Surrogate-model predictions

{"compound": "WC-type MoP(0001)/fcc Al(110)", "method": "ML-predicted r2SCAN+rVV10", "work per unit area to separate the interface into two free surfaces [J/m²]": 4.4}
{"compound": "P4/mmm BaNb4O6(001) on Fm-3m Pt(100)", "method": "ML-predicted r2SCAN+rVV10", "work per unit area to separate the interface into two free surfaces [J/m²]": 2.34}
{"compound": "Ga(010) on Si-ended La2SiO5(010) (X1 oxyorthosilicate structure)", "method": "ML-predicted r2SCAN+rVV10", "remark": "this method failed a lab check: a work of adhesion's change between two substrates", "reversible work per unit area to separate the interface into two free surfaces [J/m²]": 0.79}
{"compound": "rhombohedral ZnPdF6(0001)/rhombohedral NiTiO3(0001)", "method": "ML-predicted r2SCAN+rVV10", "work per unit area to separate the interface into two free surfaces [J/m²]": 2.25}